# Values estimated by a neural network (not calculations)

With ML-r2SCAN, we obtain for Sc₂VN [C222₁] a net magnetization of 0.001 Bohr magnetons per atom.
With ML-r2SCAN+rVV10, we obtain for Ba₂IrInN [P4/mmm] an unscreened Drude ħω_p of 4.25 eV.